Machine-learning estimates, not calculations

C (Fd-3m), interstitial Zn atom in charge state +1, diamond-cubic
functional: ML-estimated r2SCAN
migration energy: 0.55 eV

cubic BAs, N on the As site paired with the As vacancy
functional: ML-predicted HSE06
binding energy (positive if they attract) (N_As(0) + v_As(+1) → N_As–v_As(+1)): 0.41 eV

Hf0.5Zr0.5O2 in hafnia's polar orthorhombic form, with Hf and Zr in alternate (001) planes, W_Hf substitutional defect as a nearest neighbour of Be on the Zr sublattice
functional: ML-HSE06
remark: shallow levels aren't counted
-1/-2 transition level relative to the CBM (downward): 1.65 eV

monoclinic HfO2 (P21/c), 1NN complex of a vacant Hf site with the La_Hf substitutional defect
functional: surrogate HSE06
complex binding energy for total charge -1: 0.97 eV

zircon, ZrSiO4, nearest-neighbour pair of W substituting for Zr and W at a site normally held by Si
functional: ML-HSE06
remark: shallow levels aren't counted
ε(+3/+2) above the valence band maximum: 2.82 eV

crystalline InGaZnO4, with Ga and Zn ordered in rows, Ge on In's site next to P on Ga's site
functional: estimated HSE06
binding energy of the +3 complex: -0.47 eV

bixbyite In2O3, Ta atom occupying an In site beside As replacing an In atom
functional: estimated HSE06
remark: shallow levels aren't counted
energy of the +4/+2 transition below the conduction band bottom: 0.99 eV

rutile SnO2, nearest-neighbor pair of a N atom occupying an O site and a Be atom occupying a Sn site
functional: ML-estimated HSE06
binding energy, neutral complex from neutral partners: 1.75 eV

m-ZrO2, extra, interstitial H atom beside a Co interstitial
functional: ML-predicted HSE06
remark: shallow levels aren't counted
0/-1 transition level relative to the CBM (downward): 0.91 eV

bulk 2H-WS2, substitutional calcium on the tungsten sublattice next to oxygen at a sulfur site
functional: ML-HSE06
remark: shallow levels aren't counted
0/-1 thermodynamic level (from VBM): 0.34 eV

rutile TiO2, complex of In at a Ti site and Li at a Ti site
functional: ML-HSE06
remark: shallow levels aren't counted
transition level for -2/-4 relative to the VBM: 0.97 eV

SiC, Nb substituting Si and migrating via a Si vacancy in charge state -1, 3C
functional: surrogate r2SCAN
diffusion barrier: 4.42 eV

ZnTe (F-43m), complex of Cl replacing a Te atom and interstitial Cu
functional: ML-predicted HSE06
remark: shallow levels aren't counted
+2/0 ionization level above the VBM: 1.32 eV

zinc-blende CdTe, interstitial Zr atom with charge +2
functional: surrogate r2SCAN
energy barrier for diffusion (excluding formation): 1.14 eV

cubic ZnSe, Na on Zn's site next to interstitial Co
functional: ML-estimated HSE06
remark: shallow levels aren't counted
+1/0 ionization level above the VBM: 0.79 eV

wurtzite AlN (P63mc), Cl on N's site next to interstitial Ni
functional: ML-predicted HSE06
stabilization energy of the pair in Cl_N(0) + Ni_i(0) → Cl_N–Ni_i(0): 0.83 eV